Estimates for ideal, clean interfaces

[estimated r²SCAN+rVV10] CoAl (110) on an Ac (111) substrate: work of interfacial separation = 2.7 J m-2
[estimated r²SCAN+rVV10] monoclinic tungsten trioxide-type WO3 (010) with a TiAl (101) overlayer (remark: this method failed a lab check: a work of adhesion's change between two substrates): work of separation (WoS) = 2.7 J m-2
[estimated r²SCAN+rVV10] I4/mmm HfH2(101) on C2/m Lu2Si2O7(010) (remark: this method failed a lab check: work of separation): work of interfacial separation = 1.1 J m-2
[estimated r²SCAN+rVV10] WN (10-12) on a LaSb (100) substrate: work of interfacial separation = 2.3 J m-2
[estimated r²SCAN+rVV10] La(001) on LiCl(110) (rock salt structure) (remark: this method failed a lab check: a work of adhesion's change between two substrates): work of separation (WoS) = 0.5 J m-2
[estimated r²SCAN+rVV10] Hf3Si2 (100) on a MnF2 (100) substrate (remark: this method failed a lab check: work of separation): work of interfacial separation = 2.2 J m-2
[estimated r²SCAN+rVV10] Ti3InN (100) on a Sr3Sn2O7 (100) substrate (remark: this method failed a lab check: work of separation): work of interfacial separation = 1.6 J m-2
[estimated r²SCAN+rVV10] Fm-3m YB12(110) on P6/mmm HfB2(10-11): work of interfacial separation = 3.8 J m-2
[estimated r²SCAN+rVV10] Mo3Al2C (100) on an YCu5 (10-10) substrate: work of interfacial separation = 3.4 J m-2
[estimated r²SCAN+rVV10] ScF3 (110) on a TiS3 (10-1) substrate: work of interfacial separation = 0.4 J m-2
[estimated r²SCAN+rVV10] MnP-type IrSi (011) with a Co (0001) overlayer (remark: this method has passed no lab check, and failed one on pairs that react): work of separation (WoS) = 3.5 J m-2
[estimated r²SCAN+rVV10] β-W (100) on a Co2MnGa (100) substrate: work of interfacial separation = 5.6 J m-2
[estimated r²SCAN+rVV10] P63/mmc Hf3Al3C5(0001) on P-6m2 NbN(10-10): work of interfacial separation = 3.5 J m-2
[estimated r²SCAN+rVV10] Ti5Al2C3 (0001) on a La2Si2O7 (001) substrate (remark: this method failed a lab check: work of separation): work of interfacial separation = 1.9 J m-2
[estimated r²SCAN+rVV10] P-3m1 TiTe2(0001) on P6/mmm CoSn(10-10): work of interfacial separation = 1.1 J m-2
[estimated r²SCAN+rVV10] ZrNi3 (0001) on a NbIr3 (111) substrate: work of interfacial separation = 5.8 J m-2
[estimated r²SCAN+rVV10] Ti2O (01-11) on a Ti2AlC (0001) substrate: work of interfacial separation = 3.7 J m-2
[estimated r²SCAN+rVV10] Fm-3m NdTe(100) on P63/mmc Ti2GaN(10-11): work of interfacial separation = 1.5 J m-2
[estimated r²SCAN+rVV10] CuAu3 (100) on an Ir (111) substrate: work of interfacial separation = 3.7 J m-2
[estimated r²SCAN+rVV10] P-4m2 CdZnTe2(112) [zincblende (110)] on I4/mmm Nd2O2Te(103): work of interfacial separation = 0.6 J m-2
[estimated r²SCAN+rVV10] CaTi2O4 (021) on a MgCN2 (01-12) substrate (remark: this method failed a lab check: work of separation): work of interfacial separation = 1.6 J m-2
[estimated r²SCAN+rVV10] Pt (100) on a β-W (100) substrate: work of interfacial separation = 6.1 J m-2
[estimated r²SCAN+rVV10] HfB2 (0001) on a Zn (0001) substrate: work of interfacial separation = 3.4 J m-2
[estimated r²SCAN+rVV10] BaMoO3 (110) on a Hf5Al3N (10-10) substrate: work of interfacial separation = 2.4 J m-2
[estimated r²SCAN+rVV10] CuAlSe2 (101) on a CdCl2 (0001) substrate: work of interfacial separation = 0.2 J m-2
[estimated r²SCAN+rVV10] TiRu (110) on a Li2Se (111) substrate (remark: this method failed a lab check: work of separation): work of interfacial separation = 0.8 J m-2
[estimated r²SCAN+rVV10] P6/mmm YCo5(10-10) on P4mm BaTiO3(100) (remark: this method failed a lab check: work of separation): work of interfacial separation = 2.4 J m-2
[estimated r²SCAN+rVV10] P-62m Pd2Si(10-10) on R-3m MgCN2(01-12) (remark: this method failed a lab check: work of separation): work of interfacial separation = 0.6 J m-2
[estimated r²SCAN+rVV10] Pb (111) on a PdCu3 (100) substrate: work of interfacial separation = 2.3 J m-2
[estimated r²SCAN+rVV10] Fm-3m ZrO2(111) on C2221 Y3TaO7(110): work of interfacial separation = 3.3 J m-2
[estimated r²SCAN+rVV10] LaSb (100) on a Ta2B (101) substrate: work of interfacial separation = 2.3 J m-2
[estimated r²SCAN+rVV10] ZrB12 (100) on a BiGaO3 (001) substrate (remark: this method failed a lab check: work of separation): work of interfacial separation = 1.9 J m-2